These calculated values have been blurred a little, so none is exact.

Here the migration barrier for 3D percolation for Pd migration by the interstitial mechanism in SiC (F-43m, 3C, charge 0) is given by approximate HSE06 hybrid DFT as about 1.94 eV.
Approximate HSE06 + SOC predicts the conduction-band edge of Hg$_{0.1875}$Zn$_{0.8125}$Se$_{0.8125}$Te$_{0.1875}$ above that of Hg$_{0.125}$Cd$_{0.875}$Se for the Cd$_{0.875}$Hg$_{0.125}$Se/Hg$_{0.1875}$Zn$_{0.8125}$Se$_{0.8125}$Te$_{0.1875}$ heterojunction (substrate: Hg$_{0.1875}$Mg$_{0.8125}$Se(001)) to be 0.3 eV.
For Cl_i at the In$_{0.5}$Al$_{0.5}$As/In$_{0.5}$Ga$_{0.5}$As(001) heterointerface (1.44×10¹⁴/cm²), approximate HSE06 hybrid DFT gives the E(solute at interface) − E(solute in bulk In$_{0.5}$Al$_{0.5}$As) as about -0.09 eV.
If you need the E$_{f}$^vac for diffusion of the $\mathrm{W_{Rh}}$-$\mathrm{V_{Rh}}$ complex in fcc Rh, approximate r2SCAN meta-GGA gives 2.0 eV.
For the $\mathrm{Au_{Si}}$–$\mathrm{H_{i}}$ pair in diamond cubic Si, the binding energy of the complex for neutral pair from neutral constituents (positive = bound) expected from approximate HSE06 hybrid DFT is 1.77 eV.
Next is the $\mathrm{N_{O}}$–$\mathrm{Sr_{Hf}}$ pair in ordered Hf$_{0.5}$Zr$_{0.5}$O$_{2}$ (Pc, alloy in an ordered configuration) (remark: the host may rearrange around N_O–Sr_Hf(+3)), where approximate HSE06 hybrid DFT puts the (2+/3+) thermodynamic transition level below the conduction band edge at about 5.33 eV.
If approximate r²SCAN+rVV10 with HSE06 band edges is used for rhombohedral BiAlO$_{3}$(11-20) grown on hexagonal MoS$_{2}$(0001), the resulting valence-band edge of BiAlO$_{3}$ above that of MoS$_{2}$ is about -1.43 eV.
The metastable (-/0) thermodynamic transition level below the conduction band edge obtained with approximate HSE06 hybrid DFT for the $\mathrm{V_{O}}$–$\mathrm{H_{i}}$ pair in hexagonal GeO$_{2}$ is about 0.85 eV.
Note on migration of the P interstitial in zincblende ZnTe (q = +1): migration barrier for 3D percolation with approximate HSE06 hybrid DFT is 0.6 eV.
For the interface segregation energy E$_{seg}$ with respect to bulk Si for As_Si at the GaP/Si(001) heterointerface (1.69×10¹⁴/cm²), the approximate HSE06 hybrid DFT value is -0.14 eV.
The entry for tetragonal SrTiN$_{2}$(001) grown on tetragonal AlInAs$_{2}$(001) [zincblende (100)] records the approximate r²SCAN+rVV10 with HSE06 band edges conduction-band edge of SrTiN$_{2}$ above that of AlInAs$_{2}$ as 1.35 eV.
For reference, the approximate HSE06 hybrid DFT binding energy of the complex for neutral pair from neutral constituents (positive = bound) for the $\mathrm{Cu_{Zn}}$–$\mathrm{N_{O}}$ pair in wurtzite ZnO (P6$_{3}$mc) is about 0.58 eV.
Checked the approximate HSE06 hybrid DFT binding energy of the complex for neutral pair from neutral constituents (positive = bound) for the $\mathrm{Ge_{C}}$–$\mathrm{O_{C}}$ pair in C (Fd-3m) and got about 1.95 eV.
